Q: What does ML-r2SCAN+U give for La2Ni8Te7O19 (R3)?
A: The maximum local spin magnetic moment μ_spin within a sphere is 1.65 Bohr magnetons.

Q: What does ML-r2SCAN+rVV10 give for the lithium platinum iron telluride LiPtFeTe3 (P21/m)?
A: The maximum local spin magnetic moment μ_spin within a sphere is 3.30 Bohr magnetons.

Task: estimate the ML-DFT-r2SCAN result for Cr6InFeH3N6 (Pmm2).
Answer: maximum local spin magnetic moment μ_spin within a sphere 2.60 Bohr magnetons

Q: What does ML-DFT-r2SCAN give for Ag6CoCu5 intermetallic (C2/m)?
A: The maximum local spin magnetic moment μ_spin within a sphere is 2.11 Bohr magnetons.

Task: estimate the ML-DFT-r2SCAN result for the yttrium chromium carbide YCr4C4 (I4/m).
Answer: maximum local spin magnetic moment μ_spin within a sphere 1.07 Bohr magnetons

Task: estimate the ML-DFT-r2SCAN result for CuCdScSe3 (P21/m).
Answer: maximum local spin magnetic moment μ_spin within a sphere 0.49 Bohr magnetons

Q: What does ML-DFT-r2SCAN give for FeNiBiPt8 intermetallic (P63mc)?
A: The maximum local spin magnetic moment μ_spin within a sphere is 3.58 Bohr magnetons.

Task: estimate the ML-r2SCAN+U result for Na2CoEuS4 (Pmn21).
Answer: maximum local spin magnetic moment μ_spin within a sphere 6.05 Bohr magnetons

Q: What does ML-r2SCAN+U give for La2V6CrP3O27 (R-3c)?
A: The maximum local spin magnetic moment μ_spin within a sphere is 2.35 Bohr magnetons.

Task: estimate the ML-DFT-r2SCAN result for the scandium zirconium molybdenum antimonide ScZrMo2Sb2 (I4mm).
Answer: maximum local spin magnetic moment μ_spin within a sphere 0.28 Bohr magnetons

Task: estimate the ML-DFT-r2SCAN result for the scandium cobalt palladium silicide ScCo2PdSi (P4/mmm).
Answer: maximum local spin magnetic moment μ_spin within a sphere 1.32 Bohr magnetons

Task: estimate the ML-r2SCAN+U result for Ni(AsO)2(PO4)2 (C2/m).
Answer: maximum local spin magnetic moment μ_spin within a sphere 1.77 Bohr magnetons

Task: estimate the ML-DFT-r2SCAN result for the scandium nickel boride ScNi2B4 (Immm).
Answer: maximum local spin magnetic moment μ_spin within a sphere 0.29 Bohr magnetons

Task: estimate the ML-r2SCAN+U+rVV10 result for the cesium uranium vanadium chloride CsUVCl6 (P312).
Answer: maximum local spin magnetic moment μ_spin within a sphere 2.67 Bohr magnetons

Q: What does ML-DFT-r2SCAN give for AlNbMn4 intermetallic (F-43m)?
A: The maximum local spin magnetic moment μ_spin within a sphere is 2.52 Bohr magnetons.

Task: estimate the ML-DFT-r2SCAN result for Zr18Ti5Fe3ReRu (Imm2).
Answer: maximum local spin magnetic moment μ_spin within a sphere 1.90 Bohr magnetons

Task: estimate the ML-DFT-r2SCAN result for the vanadium rhodium platinum boride V12Rh57Pt3B (P31m).
Answer: maximum local spin magnetic moment μ_spin within a sphere 0.54 Bohr magnetons

Task: estimate the ML-DFT-r2SCAN result for La2Mn2Ge2N (P-31m).
Answer: maximum local spin magnetic moment μ_spin within a sphere 3.32 Bohr magnetons

Task: estimate the ML-DFT-r2SCAN result for the cobalt nickel germanide CoNiGe (Pnma).
Answer: maximum local spin magnetic moment μ_spin within a sphere 1.24 Bohr magnetons

Task: estimate the ML-DFT-r2SCAN result for MnGa3 intermetallic (Pm-3m).
Answer: maximum local spin magnetic moment μ_spin within a sphere 3.15 Bohr magnetons

Q: What does ML-r2SCAN+rVV10 give for KMnBi intermetallic (P4/nmm)?
A: The maximum local spin magnetic moment μ_spin within a sphere is 4.32 Bohr magnetons.

Task: estimate the ML-DFT-r2SCAN result for BaLa3AlCoS16 (P-1).
Answer: maximum local spin magnetic moment μ_spin within a sphere 1.83 Bohr magnetons

Task: estimate the ML-DFT-r2SCAN result for the nickel zirconium fluoride NiZr3F6 (R-3).
Answer: maximum local spin magnetic moment μ_spin within a sphere 0.41 Bohr magnetons

Q: What does ML-DFT-r2SCAN give for the lanthanum tin nickel phosphide La2Sn3NiP4 (P-4m2)?
A: The maximum local spin magnetic moment μ_spin within a sphere is 0.55 Bohr magnetons.